These calculated values have been blurred a little, so none is exact.

The approximate HSE06 energy at the top of the highest solute-atom jump for Cl migration by the vacancy mechanism in LaAlO3 (R-3c, rhombohedral, on O's site, paired with a vacancy of O, charge +1) (remark: The final single points moved r2SCAN's barrier by +0.20 eV, so it depends on the k-points, or on which electronic state a run finds) is 3.42 eV.
For a vacancy–Cl defect pair (V_S–Cl_S) in molybdenite (MoS2) (No. 194) (remark: Cl_S–v_S(+1) has its parts in two layers), approximate r²SCAN gives the energy of the lowest-lying structure found with net charge +1 and pair distance 4.77 Å, referenced to the closest pair as about -0.06 eV.
In the case of interstitial hydrogen at the interface of germanium grown on (111)-oriented silicon (2D concentration of 1.95×10¹⁴ atoms per cm²), the E_seg (from bulk Si) from approximate r²SCAN is about -0.07 eV.
Modelling the GaP/GaAs1−xPx (x = 0.4375) interface, coherently strained to (001)-oriented AlP with approximate HSE06 + SOC, one finds that the conduction band lineup (second layer measured from the first layer) is about 0.2 eV.
Within the approximate HSE06 approximation, the E_CBM - E(-1/0) for a Mg–Fe defect pair (Mg_Ga–Fe_Ga) in alpha-GaN takes the value about 2.84 eV.
We report the approximate r2SCAN+rVV10 with HSE06 band edges Schottky barrier Φ_p for orthorhombic AuSn4 (010) on cubic GeTe (100) (remark: this method failed a lab check: a barrier's change between two metals on one substrate) as about -0.1 eV.
Note on 1L-PtSTe/1L-MoSSe: conduction band lineup (top layer measured from the bottom layer) with approximate r2SCAN+rVV10 with HSE06 band edges is about -0.01 eV.
The approximate r²SCAN number for the binding energy E_b (C_O^× + V_O^•• ⇌ (C_O–V_O)^••, energy cost of separating the pair) of a vacancy–C defect pair (V_O–C_O) in monoclinic Ga2O3 is 0.59 eV.
Here the binding energy E_b (neutral pair from neutral constituents, energy cost of separating the pair) for a H–vacancy defect pair (H_i–V_Al) in θ-Al2O3 is given by approximate HSE06 as 6.4 eV.
Entry for monolayer SnS on Al(100) (remark: this method failed a lab check: a barrier's change between two contacts, against spectra): approximate r2SCAN+rVV10 with HSE06 band edges Schottky barrier Φ_p = 1.38 eV.
Within approximate r²SCAN, the partitioning energy (bulk Si0.5Ge0.5 minus bulk Si) for Sb in place of Ge or Si at the interface of Si0.5Ge0.5 on Si(110) (1.19×10¹⁴ per cm²) (remark: the alloy is an ordered stand-in) comes to 0.06 eV.
With the approximate r2SCAN+rVV10 with HSE06 band edges functional, the valence band lineup (bottom layer measured from the top layer) for 1L-WSTe/1L-MoTeS (remark: unreliable, as it has next to no gap; this method failed a lab check: barrier for holes) works out to about -1.35 eV.
Property: binding energy E_b (C_O^× + Mg_Ga′ ⇌ (C_O–Mg_Ga)′, energy cost of separating the pair); system: a Mg–C defect pair (Mg_Ga–C_O) in beta-Ga2O3 (No. 12); approximate r²SCAN value: about -1.3 eV.
With the approximate HSE06 functional, the migration barrier along [0 0 1] for interstitial Co diffusion in orthorhombic Si2N2O (No. 36, q = 0, unpaired electrons: 1) works out to 0.4 eV.
If approximate HSE06 is used for a Ti–La defect pair (Ti_Hf–La_Hf) in HfZrO4 (No. 7, ordered arrangement of the alloy atoms), the resulting binding energy E_b (neutral pair from neutral constituents, energy cost of separating the pair) is about 0.0 eV.
In this work, the binding energy E_b (neutral pair from neutral constituents, energy cost of separating the pair) for a Sn–Mg defect pair (Sn_Zn–Mg_Zn) in wurtzite ZnO (No. 186) at the approximate HSE06 level is -0.2 eV.
Q: What is the approximate r²SCAN barrier to long-range migration in three dimensions for vacancy-mediated Zn diffusion on the B sublattice in zinc blende BAs (No. 216, q = -4) (remark: The guest and the vacancy have formal charges of one sign, so they may repel, and be kept together only by the definition; In r2SCAN a form with the empty site further from the guest, or the host further rearranged, lies up to 0.2 eV below the lowest compact form; The r2SCAN search in 216 sites also met a path whose top is at only about 3.1 eV)? A: 3.40 eV.
